Neural-network predictions for real and hypothetical materials (not first-principles results).

| crystal | symmetry | theory | vibrational free energy (600 K) [meV/atom] |
|---|---|---|---|
| Al1 Te2 Tl1 | P-6m2 | ML-r²SCAN+rVV10 | -246 |
| Ag1 Cu1 S2 | P-4m2 | ML-r²SCAN | -165 |